Learned estimates of DFT results for possibly hypothetical materials (not simulated directly)

| Crystal | Space group | Theory | Remark | Predicted least direct gap [eV] |
|---|---|---|---|---|
| NbTmO4 | Pbcm | ML-r2SCAN+rVV10 | 4f levels left out | 3.8 |
| Ba3ZnZr6Cl18 | R-3c | ML-HSE | - | 1.8 |
| orthorhombic LiZn2AgTe2Br2 | P212121 | ML-HSE | - | 2.7 |
| monoclinic CsHo2ZnAgTe5 | P21/c | ML-HSE | 4f levels left out | 1.7 |